Estimated by a model fitted to DFT

| compound | functional | W_sep [J/m2] |
|---|---|---|
| NbSi2(10-10) with a Ru5Si3(110) overlayer | ML-estimated r2SCAN+rVV10 | 4.2 |
| tetragonal MoO2(001) with a ThGe(100) overlayer | ML-estimated r2SCAN+rVV10 | 2 |